compound, symmetry, functional, Debye temperature [K]
CoPd5Se8, F-43m, ML-r2SCAN, 224
TaRhIrAu, "Pmmm, No. 47", ML-r2SCAN, 358
Ti4Ni2N3, "Amm2, No. 38", ML-r2SCAN, 694
Cs4PbO4, P-1, ML-r2SCAN, 142
Sr3La3Sn8, "Cmcm, No. 63", ML-r2SCAN, 216
Ti3Au2C2Sb, "R3m, No. 160", ML-r2SCAN, 338
Hf7TiH3Ir18Rh2, Cmcm, ML-r2SCAN, 385
Ni2Cu2SnAg4Se2, "I4/mmm, No. 139", ML-r2SCAN, 228
KAs4S6I, "P6/mmm, No. 191", ML-r²SCAN+rVV10, 212
PtAl2Bi2Se2, "C2/m, No. 12", ML-r²SCAN+rVV10, 176
NiMgS2, "R-3m, No. 166", ML-r²SCAN+rVV10, 507
Ba8AgBi5, "I-4, No. 82", ML-r²SCAN+rVV10, 146
Al4V2Co2Ni5, P3m1, ML-r2SCAN, 518
LaScOTe2, "P4/nmm, No. 129", ML-r²SCAN+rVV10, 231
ScMgPt2Ga, "I-4m2, No. 119", ML-r2SCAN, 233
ScF3, P2221, ML-r²SCAN+rVV10, 486